Predictions of a model fitted to DFT for known or invented materials

[ML-DFT-r2SCAN] TlAg4Se3 (thallium silver selenide) [P4/mmm, tetragonal]: energy of formation = -0.15 eV per atom
[ML-HSE06 with spin–orbit coupling] GaP/In0.0625Al0.875Ga0.0625P heterojunction grown on Ge(110) (remark: this method failed a lab check): hole barrier from the first layer into the second = 0.51 eV
[ML-DFT-r2SCAN] intermetallic ZrNb2Ir [P42/mmc, tetragonal]: estimated band gap = 0.00 eV
[ML-r²SCAN with hybrid band edges] SiGe–a-In2Tm2O7 interface (remark: a learned potential made the glass; this method failed a lab check; 4f levels left out): electron barrier = 0.10 eV
[ML-DFT-r2SCAN] Y2O2Te (yttrium oxytelluride) [I4/mmm, tetragonal] (remark: without LO-TO splitting): top optical phonon = 510 cm⁻¹
[ML-r²SCAN+rVV10 with HSE06 band edges] tetragonal Y2BiO2(001)/cubic SrS(100) stack (remark: this method failed a lab check): electron barrier = 0.27 eV
[ML-r²SCAN with HSE06's shift] amorphous La55Ti27Hf18 oxide (remark: a learned potential made the glass; this method failed a lab check): estimated Tauc gap = 4.67 eV
[ML-r²SCAN+U] ordered In0.5Al0.5BO3 [R-3, rhombohedral] (remark: without LO-TO splitting): top optical phonon = 1255 cm⁻¹